Please note that all values here are machine-learned estimates of the indicated method's results, not actual calculations or measurements. Some random noise has been added.

Entry for the Ti(0001)/ScN(001) interface with 0.90 ML of C (remark: this method failed its lab check): estimated r²SCAN+rVV10 work of separation = 2.4 J m-2.
Turning to the selenium-platinum pair (Se_Si–Pt_i) in zinc blende GeSi (F-43m, cubic, atomically ordered alloy), the estimated HSE06 binding energy Eb (neutral defects, positive = bound) amounts to about 0.8 eV.
Entry for interstitial Li at the buried interface of La3In (relaxed from COD 1538828)-covered Si(001) (remark: an idealized interface): estimated r2SCAN segregation energy (final minus initial energy as the dopant leaves the semiconductor interior for the best interface site) = about -0.21 eV.
If you need the dopant segregation energy (best interface site relative to the semiconductor interior, negative if the interface is preferred) for an extra C atom between lattice sites located at the Ge(001)/PtGe2 boundary (remark: an idealized interface), estimated r2SCAN gives -2.17 eV.
What does estimated r2SCAN give for the work of separation of the W(110)/Nb2C(0001) stack with F at a dose of 1.2e15 cm^-2 between the layers (remark: not checked against measurements)? about 0.2 J m-2.
Q: What is the estimated r2SCAN energy of segregation (dopant at the optimal interface site minus dopant in the semiconductor) for Ga at a site normally held by Ge where NbB meets Ge(111) (remark: an idealized interface)? A: about -0.64 eV.
The estimated r2SCAN prediction for the relaxed work of separation (cost per unit area of detaching the film, with the impurity on the more favourable face) of an overlayer of Rh(001) on MgGa2O4(001) with 5.8 Zr atoms per square nanometre at the buried interface (remark: not checked against measurements) is about 1.8 J m-2.
Modelling interstitial O at the interface that Si(110) forms with Ta (remark: an idealized interface) with estimated r2SCAN, one finds that the segregation energy (energy change on moving the dopant from inside the semiconductor to its most stable interface site) is -0.3 eV.
Within estimated r2SCAN, the relaxed separation work (lower of the values for leaving the impurity on the film or on the substrate) for Rh(111) on Ni2B(101) with 8.6 S atoms per square nanometre between them (remark: not checked against measurements) comes to about 1.4 J m-2.
Within the estimated r²SCAN+rVV10 approximation, the separation energy per unit area (after relaxation, impurity kept on the side that minimizes the energy) for Cr(110) in contact with α-cristobalite-type SiO2(101) across an interface containing 5.7e14 B atoms per square centimetre (remark: this method failed a lab check: a work of adhesion's change between two substrates) takes the value 0.3 J m-2.
Estimated interstitial binding energy (relative to the existing neutral cluster and a distant neutral interstitial, positive if bound) for an extra Pt atom between lattice sites bound to a dopant-vacancy complex of composition CV in Si (silicon) (estimated HSE06): about 4.9 eV.
